Properties predicted by machine learning for materials that may not exist:

| crystal | symmetry | case | theory | remark | result |
|---|---|---|---|---|---|
| amorphous Co69P25Ta6 | - | - | ML-DFT-r2SCAN | a learned potential made the glass | energy of formation ΔEf -0.21 eV per atom |
| film of Rh(001) on MgO(001) | - | - | ML-r²SCAN+rVV10 with HSE06 band edges | - | electron Schottky barrier 3.75 eV |
| FeNbO4 | Imma | - | ML-r²SCAN+U | without LO-TO splitting | top zone-centre optical mode 859 cm^-1 |
| BL Ni2SbSe2 | - | - | ML-r²SCAN+rVV10 | this method failed a lab check | work of separation 0.492 J m⁻² |
| ScP on diamond(111) | - | - | ML-r²SCAN with HSE06 band edges | this method failed a lab check | electron Schottky barrier 4.05 eV |
| H-terminated diamond(111) contacted by CaAu5 | - | - | ML-r²SCAN with HSE06 band edges | this method failed a lab check | electron Schottky barrier 4.25 eV |
| amorphous Zr0.8Ta0.2O2.1 on Ga2AsP | - | - | ML-r²SCAN with hybrid band edges | a learned potential made the glass; this method failed a lab check | conduction band offset (CBO, barrier for electrons) 1.03 eV |
| Rb2ZnCl4(001)/KBrO3(11-20) interface | - | - | ML-r²SCAN+rVV10 with HSE06 band edges | - | valence band offset (Rb2ZnCl4 relative to KBrO3) -0.38 eV |
| Na2LiNpBr6 | R3, no. 146 | - | ML-DFT-r2SCAN | - | high-frequency dielectric constant 3.14 |
| ZnGa2HfO6 | R3, no. 146 | - | ML-DFT-r2SCAN | - | ΔEf -2.45 eV per atom |
| BL Bi2SeS2 | - | - | ML-r²SCAN+rVV10 | this method failed a lab check | work of separation 0.273 J m⁻² |
| PbS(100)/AlNbO4(001) stack | - | - | ML-r²SCAN+rVV10 | this method failed a lab check | work of separation 0.44 J m⁻² |
| BaAg2S2 | I4/mmm, no. 139 | silver vacancy, at the allowed chemical potentials that minimize its formation energy | ML-r²SCAN+rVV10 with HSE06 band edges | further charges may be stable | formation energy with the Fermi level at midgap -0.02 eV |
| bilayer Sb2TeSe2 | - | - | ML-r²SCAN+rVV10 | this method failed a lab check | work of separation 0.311 J m⁻² |
| film of Ca(111) on NaCl(001) | - | - | ML-r²SCAN+rVV10 | this method failed a lab check | work of separation 0.25 J m⁻² |
| SrMg(100)/Ba2ZnN2(001) stack, coincidence cell 2 | - | - | ML-r²SCAN+rVV10 | this method failed a lab check | work of separation 1.12 J m⁻² |
| Pd2Si(10-10)/BiPO4(10-10) stack | - | - | ML-r²SCAN+rVV10 | this method failed a lab check | work of separation 0.91 J m⁻² |
| Hg0.5Zn0.375Mg0.125S/Zn0.1875Mg0.8125S0.75Se0.25, (001) orientation, at the in-plane lattice constant of GaAs | - | - | ML-HSE06 + spin-orbit coupling | this method failed a lab check | conduction band offset (Zn0.1875Mg0.8125S0.75Se0.25 relative to Hg0.5Zn0.375Mg0.125S) 1.47 eV |
| amorphous As38Ge62 | - | - | ML-DFT-r2SCAN | a learned potential made the glass | static dielectric constant 21.9 |
| AlBiSb6O12 | R-3, no. 148 | T/K = 300 | ML-DFT-r2SCAN | - | phonon thermal conductivity of the isotopically pure crystal 1.86 W m⁻¹ K⁻¹ |
| CoPd2As6 | Pbca, no. 61 | neutral palladium vacancy, Pd-rich growth conditions | ML-DFT-r2SCAN | - | energy of formation 2.66 eV |
| Ta3Ti6Ga4Ni2N4 | C2/m | - | ML-DFT-r2SCAN | - | ΔEf -1.06 eV per atom |
| SrZrO3/La0.5Y0.5LuO3, (001) orientation, at the in-plane lattice constant of SrZr0.25Ti0.75O3 | - | - | an ML model of a dielectric-dependent hybrid + spin-orbit coupling | this method failed a lab check | conduction band offset (La0.5Y0.5LuO3 relative to SrZrO3) 1.63 eV |
| non-crystalline Si0.86La0.14OxNy (N/(N+O) = 0.85) | - | - | ML-r²SCAN+rVV10 | a learned potential made the glass | tensile modulus 188 GPa |